Estimates from a network trained on simulations (not simulated directly):

With ML-r2SCAN meta-GGA, we obtain for orthorhombic PbAl2O4 [Ama2, No. 40] a strongest infrared line's intensity of 860 km/mol.
With ML-r2SCAN+U and HSE06, we obtain for tetragonal CaLaCrO4 [I4mm, No. 107] a strongest infrared line's intensity of 1711 km/mol.
With ML-r2SCAN+U and HSE06, we obtain for rhombohedral SrZr2Mn3In2F18 [R3, No. 146] a strongest infrared line's intensity of 1825 km/mol.
With ML-r2SCAN meta-GGA, we obtain for trigonal MgZn2As2 [P-3m1, No. 164] a strongest infrared line's intensity of 1124 km/mol.
Calculations on rhombohedral SrPb(SeO4)2 [R-3, No. 148] with ML-r2SCAN+U and HSE06 yield a strongest infrared line's intensity of 2491 km/mol.
Calculations on monoclinic Pb3SeS2 [C2/c, No. 15] with ML-r2SCAN+rVV10 and r2SCAN yield a strongest infrared line's intensity of 1624 km/mol.
With ML-r2SCAN meta-GGA, we obtain for triclinic Sc2GaSeS3 [P1, No. 1] a strongest infrared line's intensity of 617 km/mol.
With ML-r2SCAN meta-GGA, we obtain for cubic Cs2Ca2(CO3)3 [I2_13, No. 199] a strongest infrared line's intensity of 5008 km/mol.
With ML-r2SCAN+U and HSE06, we obtain for monoclinic BiCdF5 [C2/c, No. 15] a strongest infrared line's intensity of 612 km/mol.
With ML-r2SCAN meta-GGA, we obtain for rhombohedral Ba4Te3Ru2O15 [R3m, No. 160] a strongest infrared line's intensity of 5373 km/mol.
With ML-r2SCAN+rVV10 and r2SCAN, we obtain for cubic AgBi5S8 [F-43m, No. 216] a strongest infrared line's intensity of 4584 km/mol.
With ML-r2SCAN and PBEsol+U, we obtain for orthorhombic YCrS3 [Pnma, No. 62] a strongest infrared line's intensity of 499 km/mol.
With ML-r2SCAN+rVV10 and PBEsol, we obtain for tetragonal CsGdO4 [P4/nbm, No. 125] a strongest infrared line's intensity of 937 km/mol.
With ML-r2SCAN meta-GGA, we obtain for trigonal Ga36SbN35 [P3m1, No. 156] a strongest infrared line's intensity of 7435 km/mol.
Calculations on monoclinic BaLu2S4 [Cc, No. 9] with ML-r2SCAN meta-GGA yield a strongest infrared line's intensity of 545 km/mol.
Calculations on triclinic Rb2Sr2Zn4MoC3O16 [P-1, No. 2] with ML-r2SCAN meta-GGA yield a strongest infrared line's intensity of 3538 km/mol.
With ML-r2SCAN+rVV10 and r2SCAN, we obtain for LaLiGeTe3 [P21/m] a strongest infrared line's intensity of 470 km/mol.
With ML-r2SCAN+U and HSE06, we obtain for tetragonal LaMoO4 [I4_1/a, No. 88] a strongest infrared line's intensity of 2848 km/mol.
Calculations on hexagonal Na3TaF8 [P6_3mc, No. 186] with ML-r2SCAN meta-GGA yield a strongest infrared line's intensity of 648 km/mol.
Calculations on monoclinic LaMg6B2Sb3O18 [C2, No. 5] with ML-r2SCAN meta-GGA yield a strongest infrared line's intensity of 2368 km/mol.
Calculations on monoclinic BaCaGaOF6 [Cc, No. 9] with ML-r2SCAN+U and HSE06 yield a strongest infrared line's intensity of 353 km/mol.
With ML-r2SCAN and HSE06, we obtain for monoclinic Ca2CuSi2O7 [Cm, No. 8] a strongest infrared line's intensity of 1263 km/mol.
With ML-r2SCAN meta-GGA, we obtain for orthorhombic K3AuS2 [Ibam, No. 72] a strongest infrared line's intensity of 315 km/mol.
Calculations on monoclinic CaAu2Cl8 [P2_1/c, No. 14] with ML-r2SCAN meta-GGA yield a strongest infrared line's intensity of 266 km/mol.
With ML-r2SCAN+rVV10 and r2SCAN, we obtain for monoclinic La2P2Se6 [Pc, No. 7] a strongest infrared line's intensity of 246 km/mol.
Calculations on tetragonal CdCaSe2 [I-42d, No. 122] with ML-r2SCAN+rVV10 and r2SCAN yield a strongest infrared line's intensity of 296 km/mol.
With ML-r2SCAN meta-GGA, we obtain for cubic Li6MgI8 [Fm-3m, No. 225] a strongest infrared line's intensity of 2862 km/mol.
With ML-r2SCAN meta-GGA, we obtain for monoclinic Cd2Si2As3P [C2, No. 5] a strongest infrared line's intensity of 500 km/mol.
With ML-r2SCAN+rVV10 and r2SCAN, we obtain for Li3Ce2AgSe6 [C2/m] a strongest infrared line's intensity of 1311 km/mol.
With ML-r2SCAN meta-GGA, we obtain for orthorhombic SrHf2SnO6 [Amm2, No. 38] a strongest infrared line's intensity of 2199 km/mol.
With ML-r2SCAN+U and HSE06, we obtain for trigonal Rb3AlFe2O9 [P3m1, No. 156] a strongest infrared line's intensity of 2485 km/mol.
Calculations on triclinic Mo2OsW3Se3S6O3 [P-1, No. 2] with ML-r2SCAN+rVV10 and r2SCAN yield a strongest infrared line's intensity of 412 km/mol.